Task: estimate the ML-HSE06+SOC result for the AlSb0.8125As0.1875/Ga0.75Al0.25Sb heterojunction on GaSb(001) (remark: this method failed a lab check).
Answer: valence-band offset (AlAs0.1875Sb0.8125 minus Al0.25Ga0.75Sb) -0.4 eV

Q: What does ML-HSE06+D3 give for AlGaO6Sc2 (No. 160)?
A: The predicted band gap is 5.8 eV.

Q: What does ML-r2SCAN+rVV10 give for CdI2-type palladium ditelluride (0001) on a cubic Sc3InN(111) substrate (remark: this method failed a lab check)?
A: The ideal work of separation is 2.2 J m-2.

Task: estimate the ML-r2SCAN+rVV10 result for Hf2Te2W (No. 139).
Answer: bulk elastic modulus 60 GPa

Task: estimate the ML-HSE06 result for Cu2BeGeTe4 (Pmn21).
Answer: predicted band gap 0.4 eV

Q: What does ML-r²SCAN give for Ba5Ga2In (No. 140)?
A: The bulk elastic modulus is 18 GPa.

Task: estimate the ML-r2SCAN+rVV10 result for cubic LaPd3(100) on a cubic boron arsenide (110) substrate (remark: this method failed a lab check).
Answer: ideal work of separation 2.5 J m-2

Task: estimate the ML-r2SCAN+rVV10 result for Ba2(P2O4)2·7H2O (No. 15).
Answer: mh* 15 mₑ